Properties predicted by machine learning for known or invented materials.

NaLi2Cu(CO3)(PO4) in P21/m
functional: ML-r2SCAN+U
εs: 6.8

W2PtS6 homobilayer
functional: ML-r2SCAN+rVV10
remark: this method failed a lab check
work of separation W_sep: 0.343 J m⁻²

Ag2P3 in C2/m, Ge on P's site
functional: ML-DFT-HSE06
remark: further charges may be stable
(+1/0) level relative to the valence band maximum: 0.02 eV

TaTmMg2O6 in P21/c, (10-1) face, from the bulk band edges
functional: ML-DFT-HSE06
remark: 4f levels left out
ionization potential (IP): 7.79 eV

Cs4CuCl2Br in P2/m
functional: ML-r2SCAN+rVV10
electron band mass: 0.67 mₑ

PbRh4GaMn2 in Pmmn, (011) face
functional: ML-RPBE
Ead of H using RPBE: -0.45 eV

Cu3Au(111) on CoSi2(111) (fluorite structure)
functional: ML-r2SCAN+rVV10
remark: this method failed a lab check
W_sep: 3.00 J m⁻²

amorphous Si0.7Ta0.26Ti0.04O1.45N0.46
functional: ML-DFT-r2SCAN
remark: a learned potential made the glass
estimated band gap including tail states: 2.41 eV

Sr4GeSe5 in I4
functional: ML-r2SCAN+rVV10
bulk modulus B0: 43.8 GPa

Cu2PSiS4 in P1
functional: ML-DFT-r2SCAN
r2SCAN-calculated ε_inf: 7.86

Ga3Pu5 in I4/mcm
functional: ML-DFT-r2SCAN
Drude plasma frequency: 1.66 eV

Fddd TiGe2(001) on P42/mbc SeO2(100)
functional: ML-r2SCAN+rVV10 with HSE06 band edges
remark: this method failed a lab check
Schottky barrier height for electrons: 2.08 eV

InAs/In0.0625Ga0.9375As0.3125Sb0.6875 on In0.5625Al0.4375As(001)
functional: ML-HSE06 + SOC
remark: this method failed a lab check
band offset CBM(In0.0625Ga0.9375As0.3125Sb0.6875) − CBM(InAs): 0.70 eV

amorphous SiO2–Sc2O3 (99 mol% SiO2, 1 mol% Sc2O3)
functional: ML-DFT-r2SCAN
remark: a learned potential made the glass
estimated band gap including tail states: 5.24 eV

tellurium in Im-3m, Ti in dilute solid solution
functional: ML-DFT-r2SCAN
E_sol relative to the pure solute element: -1.79 eV

V20Ta3Ca3Ge6C6 in Pnma
functional: ML-DFT-r2SCAN
formation energy from the elements: -0.46 eV atom⁻¹